Neither calculated nor measured, every value below is a machine-learned model's estimate of what the named method would find. Some random noise has been added.

Q: What is the surrogate r2SCAN dopant segregation energy (best interface site relative to the semiconductor interior, negative if the interface is preferred) for an extra Cl atom between lattice sites at the plane of contact between ZrGe and SiGe(110) (remark: an idealized interface)? A: -2.1 eV.
For the vanadium interstitial sitting between the VSi2 film and the Ge(110) surface (remark: an idealized interface), surrogate r2SCAN gives the interfacial segregation energy as -3.36 eV.
The surrogate r2SCAN number for the interfacial dopant segregation energy of the B_Si substitutional defect at the interface of Si(111) with an overlayer of TiNi2Ga (remark: an idealized interface) is about 0.23 eV.
With surrogate r2SCAN, the segregation energy (negative when the best interface site is more stable than a site inside the semiconductor) for a single Zn interstitial at the boundary between Si(111) and a film of Cr (remark: an idealized interface) is -2.2 eV.
At the surrogate r2SCAN level, the interface segregation energy for interstitial Ag at the interface between amorphous Si0.6Ca0.4O1.16N0.29 and SiGe(001) (remark: an idealized interface; a learned potential made the glass) is -2.2 eV.
Within surrogate r2SCAN, the segregation energy (final minus initial energy as the dopant leaves the semiconductor interior for the best interface site) for the Nb interstitial at the junction of TiAl (L10) and Si(001) (remark: an idealized interface) comes to -2.63 eV.
The surrogate r2SCAN functional places the segregation energy (minimum dopant energy over interface sites minus its energy within the semiconductor) for interstitial Pd at the Si(001) face beneath a layer of Rh2Ge (remark: an idealized interface) at -1.9 eV.
